Properties predicted by machine learning for materials that may not exist

NaCrSnS4 in Pm, (011) surface / ML-r2SCAN / VBM depth below vacuum 5.33 eV
cubic Ba$_{2}$PbO$_{3}$ in P2$_{1}$3, cubic, (100) surface / ML-r2SCAN / VBM depth below vacuum 3.68 eV
orthorhombic BeSeO$_{3}$·H$_{2}$O in P2$_{1}$2$_{1}$2$_{1}$, orthorhombic, (120) surface / ML-r2SCAN / VBM depth below vacuum 7.02 eV
KGaO2 in R-3m, (01-12) surface / ML-r²SCAN+rVV10 / VBM depth below vacuum 4.02 eV
cubic SrTe$_{2}$ in Pa-3, cubic, (201) surface / ML-r²SCAN+rVV10 / VBM depth below vacuum 4.80 eV
rhombohedral CaMnGe$_{3}$O$_{8}$ in R-3m, rhombohedral, (0001) surface / ML-r2SCAN / VBM depth below vacuum 3.13 eV
orthorhombic Sn$_{6}$SiO$_{8}$ in Pca2$_{1}$, orthorhombic, (010) surface / ML-r2SCAN / VBM depth below vacuum 5.26 eV
triclinic Cs$_{2}$Co$_{5}$O$_{10}$ in P-1, triclinic, (001) surface / ML-r2SCAN / VBM depth below vacuum 2.71 eV
C4H5N3 in C2/c, (100) surface / ML-r²SCAN+rVV10 / VBM depth below vacuum 5.10 eV
orthorhombic Zn$_{2}$BaO$_{3}$ in Cmc2$_{1}$, orthorhombic, (110) surface / ML-r2SCAN / VBM depth below vacuum 4.24 eV
orthorhombic Cd$_{3}$TeSe$_{2}$ in Imm2, orthorhombic, (100) surface / ML-r²SCAN+rVV10 / VBM depth below vacuum 5.82 eV
C5H5AgN2O2 in P2_1/c, (101)-oriented surface / ML-r²SCAN+rVV10 / VBM depth below vacuum 5.41 eV
tetragonal SnWO$_{4}$ in I4$_{1}$/a, tetragonal, (101) surface / ML-r2SCAN / VBM depth below vacuum 6.02 eV
tetragonal SrEuBr$_{2}$F$_{2}$ in P4mm, tetragonal, (110) surface / ML-r²SCAN+rVV10 / VBM depth below vacuum 2.59 eV
cubic GeS in Fm-3m, cubic, (100) surface / ML-r²SCAN+U / VBM depth below vacuum 4.44 eV
Ca5B6O14 in R3, (11-20) surface / ML-r2SCAN / VBM depth below vacuum 4.98 eV
tetragonal Ga$_{2}$SnS in I-42d, tetragonal, (100) surface / ML-r2SCAN / VBM depth below vacuum 4.79 eV
Ga4SbAs3 in P21/m, (001) surface / ML-r²SCAN+rVV10 / VBM depth below vacuum 4.98 eV
monoclinic SrPuH$_{2}$Cl$_{8}$ in C2/m, monoclinic, (20-1) surface / ML-r²SCAN+rVV10 / VBM depth below vacuum 7.90 eV
monoclinic InGa$_{2}$Sb$_{3}$ in Cc, monoclinic, (010) surface / ML-r²SCAN+rVV10 / VBM depth below vacuum 4.69 eV
rhombohedral Ge$_{2}$Te$_{3}$ in R-3, rhombohedral, (0001) surface / ML-r2SCAN / VBM depth below vacuum 5.49 eV
orthorhombic BaZn$_{4}$O$_{5}$ in Cmc2$_{1}$, orthorhombic, (001) surface / ML-r2SCAN / VBM depth below vacuum 4.30 eV
monoclinic Cr$_{4}$OF$_{14}$ in C2/m, monoclinic, (021) surface / ML-r²SCAN+U+rVV10 / VBM depth below vacuum 8.92 eV
triclinic Cs$_{7}$Mo$_{3}$O$_{13}$ in P-1, triclinic, (01-1) surface / ML-r²SCAN+U / VBM depth below vacuum 4.56 eV